Estimated by a model fitted to DFT

Ru2B3(10-10) (P6_3/mmc)/MoP(10-11) (P-6m2) was studied in estimated r2SCAN+rVV10, where its W_sep equals 4.4 J/m².
Sc3InN(111) (Pm-3m)/Na2S(111) (Fm-3m) was studied in estimated r2SCAN+rVV10 (remark: this method failed a lab check: work of separation), where its W_sep equals 0.8 J/m².
Within estimated r2SCAN+rVV10, Mn2Au(110) (I4/mmm)/RuB2(110) (Pmmn) is found to have a W_sep of 3.2 J/m².
Mo(100) (Im-3m)/TiGe2(001) (Fddd) was studied in estimated r2SCAN+rVV10, where its W_sep equals 4.2 J/m².